ML estimates for materials that may not exist (not calculations).

- CaLaPtAu in Amm2: ML-DFT (r2SCAN) plasma energy ħω_p 4.17 eV
- Al$_2$Y$_{10}$Ge$_4$B$_3$ in Immm, orthorhombic: ML-DFT (r2SCAN) plasma energy ħω_p 1.76 eV
- Nb$_3$CTe$_3$ in P2$_1$/m, monoclinic: ML-DFT (r2SCAN) plasma energy ħω_p 2.41 eV
- RuIr$_2$Tm$_2$C in P4$_2$/mmc, tetragonal: ML-DFT (r2SCAN) plasma energy ħω_p 4.50 eV
- Ru$_{11}$Sn$_2$Co$_4$Mn$_5$Hf$_8$ in P$\bar{4}$m2, tetragonal: ML-DFT (r2SCAN) plasma energy ħω_p 2.69 eV
- InMg$_4$La$_5$ in P4/mmm, tetragonal: ML-DFT (r2SCAN) plasma energy ħω_p 2.67 eV
- Pt$_5$Pd$_2$Sc$_5$ in C2/m, monoclinic: ML-DFT (r2SCAN) plasma energy ħω_p 3.38 eV
- InBa$_2$Ge$_3$ in Cm, monoclinic: ML-DFT (r2SCAN) plasma energy ħω_p 2.87 eV
- Zn$_2$AuIr$_2$MnTi$_2$ in P$\bar{4}$m2, tetragonal: ML-DFT (r2SCAN) plasma energy ħω_p 3.13 eV
- Ag$_6$MgSb in P4/mmm, tetragonal: ML-DFT (r2SCAN) plasma energy ħω_p 6.01 eV
- SrTeSe in Imm2, orthorhombic: ML-r2SCAN+rVV10 plasma energy ħω_p 4.56 eV
- Tl$_5$TaSr in P4/mmm, tetragonal: ML-DFT (r2SCAN) plasma energy ħω_p 4.36 eV
- Pt$_2$Co$_3$Ga$_3$InSc$_3$ in Cm, monoclinic: ML-DFT (r2SCAN) plasma energy ħω_p 2.46 eV
- Sr6Rh5 in Immm: ML-DFT (r2SCAN) plasma energy ħω_p 2.78 eV
- Ni$_9$NbSb$_4$ in P2/m, monoclinic: ML-DFT (r2SCAN) plasma energy ħω_p 2.41 eV
- La2Pt4ZnSn3 in P-4m2: ML-DFT (r2SCAN) plasma energy ħω_p 4.07 eV
- InY$_7$N$_7$ in P$\bar{1}$, triclinic: ML-DFT (r2SCAN) plasma energy ħω_p 2.30 eV
- AcMn$_2$Ge$_4$Ru$_2$Rh in I4/mmm, tetragonal: ML-DFT (r2SCAN) plasma energy ħω_p 2.86 eV
- ZnAu$_3$Ca$_4$ in Pmm2, orthorhombic: ML-DFT (r2SCAN) plasma energy ħω_p 4.30 eV
- La$_3$Ba$_2$Si$_4$ in P2$_1$/c, monoclinic: ML-DFT (r2SCAN) plasma energy ħω_p 1.14 eV
- Mg$_2$LaLi in Cmcm, orthorhombic: ML-DFT (r2SCAN) plasma energy ħω_p 2.60 eV
- MnNi$_3$Te$_8$ in C2/m, monoclinic: ML-r2SCAN+rVV10 plasma energy ħω_p 3.57 eV
- Au$_2$Pd$_6$In$_3$Ca$_5$ in Pm, monoclinic: ML-DFT (r2SCAN) plasma energy ħω_p 3.87 eV
- Zr4CuSn in Pm: ML-DFT (r2SCAN) plasma energy ħω_p 2.55 eV
- Tl$_2$Pt$_3$ in P6$_3$/mmc, hexagonal: ML-DFT (r2SCAN) plasma energy ħω_p 3.35 eV
- Fe$_2$YSiC in Cmcm, orthorhombic: ML-r2SCAN, from the Fermi surface mean free-carrier plasma frequency ω$_{pl}$ 2.12 eV
- IrZnGe2 in Cmcm: ML-DFT (r2SCAN) plasma energy ħω_p 3.96 eV
- Si$_3$BP$_5$ in P222, orthorhombic: ML-r2SCAN+rVV10 plasma energy ħω_p 1.38 eV
- AlNi$_7$S$_{16}$ in R$\bar{3}$, rhombohedral: ML-DFT (r2SCAN) plasma energy ħω_p 1.39 eV
- Zn$_{11}$Hf$_3$ in Immm, orthorhombic: ML-DFT (r2SCAN) plasma energy ħω_p 3.82 eV
- Ca$_2$FeMn in Cmmm, orthorhombic: ML-DFT (r2SCAN) plasma energy ħω_p 2.75 eV
- NbZn$_{13}$SiAg$_{14}$ in C2/m, monoclinic: ML-DFT (r2SCAN) plasma energy ħω_p 4.49 eV